Values estimated by a neural network

Task: estimate the ML-r²SCAN result for hexagonal CaPd4Sn2Y in P-6m2, No. 187.
Answer: bulk modulus 87 GPa

Task: estimate the ML-r2SCAN+rVV10 result for rhombohedral As10Cs3In13 in R3m, No. 160.
Answer: predicted band gap 0.13 eV

Q: What does ML-r2SCAN+rVV10 give for CaO2H2(0001)/Cu3VS4(110) (remark: this method failed a lab check)?
A: The work of separation is 0.64 J/m².

Q: What does ML-r2SCAN+U give for monoclinic B2Ba2CoO6 in C2/m, No. 12?
A: The hole mass is 6.5 m_e.

Task: estimate the ML-r²SCAN result for AuBa on amorphous HfO2 with 2 O/nm² between them (remark: a learned potential made the glass; this method failed a lab check).
Answer: effective work function 3.49 eV

Q: What does ML-r²SCAN give for monoclinic La3ScTe6 in P21/m, No. 11?
A: The mean electron mass is 0.81 m_e.

Task: estimate the ML-r2SCAN+rVV10 result for monolayer MoSi2N4 on Sn(100).
Answer: unrelaxed work of separation 0.32 J/m²

Q: What does ML-r2SCAN with HSE06's shift give for amorphous Cu60Hf29Nb11 oxide (remark: a learned potential made the glass; this method failed a lab check)?
A: The predicted Tauc gap is 3.83 eV.

Task: estimate the ML-r²SCAN result for the (001) surface of TaN in Pm.
Answer: adsorption energy of F by r2SCAN -2.44 eV

Q: What does ML-r2SCAN+rVV10 with HSE06 band edges give for ScAlN2(010) [wurtzite (10-10)]/ilmenite-type CaSnO3(10-14)?
A: The valence offset (film less substrate) is 2.26 eV.

Q: What does ML-r²SCAN give for YSb2O4Cl in P4212 (remark: without LO-TO splitting)?
A: The top optical phonon is 689 cm-1.

Q: What does ML-r²SCAN give for monoclinic K4MgSn2Zn in C2/m, No. 12?
A: The predicted band gap is 0.37 eV.